At the ML-r2SCAN meta-GGA level, monoclinic CoNi8Pd2 (C2/m) shows a predicted E_g of 0.00 eV.
At the ML-r2SCAN+rVV10 level, amorphous Al52Fe44La4 oxide (remark: a learned potential made the glass) shows an elastic modulus of 124 GPa.
At the ML-r2SCAN meta-GGA level, SrSc2O4 (Pnma) shows a total (electronic + ionic) dielectric constant of 18.1.
At the ML-r2SCAN+rVV10 level, the (012) surface of As8Se9S3 (P-1) (from the bulk band edges) shows an ionization potential of 5.61 eV.
At the ML-r2SCAN meta-GGA level, Ba2AgZn3Ge4 (P-4m2) shows a G of 33.2 GPa.
According to ML-r2SCAN+rVV10 with HSE06 band edges, N substituting for O in tetragonal germanium oxide (GeO2) (P4_2/nmc) (remark: further charges may be stable) has a (−/0) level relative to the valence band maximum of 2.87 eV.
According to ML-r2SCAN+rVV10, PtS2 monolayer/Al(110) has a W_ad (unrelaxed) of 1.01 J m⁻².
At the ML-r2SCAN+rVV10 with HSE06 band edges level, Fm-3m TaC(100) on P42/mnm SnO2(110) (remark: this method failed a lab check) shows an n-type barrier height of -0.36 eV.
At the ML-r2SCAN meta-GGA level, LaNb on amorphous HfO2 (remark: a learned potential made the glass; this method failed a lab check) shows a WF_eff of 3.30 eV.
At the ML-r2SCAN+rVV10 with HSE06 band edges level, SnS monolayer/Ir(111) (remark: this method failed a lab check) shows an n-type barrier height of 0.96 eV.
At the ML-r2SCAN+rVV10 level, monoclinic TlPS4 (C2/m) (remark: without LO-TO splitting) shows a highest Γ-point phonon frequency of 599 cm^-1.
According to ML-r2SCAN meta-GGA, LiCu2F5 (C2/c) (at 300 K) has a monoisotopic lattice thermal conductivity of 2.34 W m⁻¹ K⁻¹.